Surrogate-model predictions

{"formula": "barium fluoride (111) covered by SrHg (110)", "xc": "estimated r2SCAN+rVV10", "remark": "this method failed a lab check: work of separation", "separation work [J/m²]": 0.59}
{"formula": "palladium diarsenide (100) covered by vanadium monoboride (010)", "xc": "estimated r2SCAN+rVV10", "separation work [J/m²]": 3.37}
{"formula": "diiron boride (001) covered by dinickel germanide (001)", "xc": "estimated r2SCAN+rVV10", "separation work [J/m²]": 4.36}
{"formula": "manganese(II) fluoride (101) covered by strontium orthovanadate (0001)", "xc": "estimated r2SCAN+rVV10", "separation work [J/m²]": 0.74}
{"formula": "ruthenium diantimonide (010) covered by cadmium (10-10)", "xc": "estimated r2SCAN+rVV10", "remark": "this method failed a lab check: work of separation", "separation work [J/m²]": 1.24}
{"formula": "sodium bromide (110) covered by CuAl (001)", "xc": "estimated r2SCAN+rVV10", "remark": "this method failed a lab check: work of separation", "separation work [J/m²]": 0.7}
{"formula": "lithium selenide (110) covered by indium arsenide (110)", "xc": "estimated r2SCAN+rVV10", "separation work [J/m²]": 0.99}
{"formula": "P4/mmm TiAl(001) on P-421c Pd4S(110)", "xc": "estimated r2SCAN+rVV10", "separation work [J/m²]": 5.37}
{"formula": "nickel arsenide (10-10) covered by Mo3B2 (201)", "xc": "estimated r2SCAN+rVV10", "separation work [J/m²]": 2.64}
{"formula": "hafnium (0001)/yttrium orthovanadate (110) stack", "xc": "estimated r2SCAN+rVV10", "remark": "this method failed a lab check: a work of adhesion's change between two substrates", "ideal work of separation (W_sep) [J/m²]": 2.6}
{"formula": "Mn2Au (103) covered by Ni3Sn4 (100)", "xc": "estimated r2SCAN+rVV10", "separation work [J/m²]": 2.57}
{"formula": "barium (110)/B-terminated magnesium diboride (10−14) stack", "xc": "estimated r2SCAN+rVV10", "remark": "this method has passed no lab check, and failed one on pairs that react", "ideal work of separation (W_sep) [J/m²]": 1.59}